FeCdSeS3 (space group P3m1, #156) by ML-HSE06 -> predicted least direct gap 1.57 eV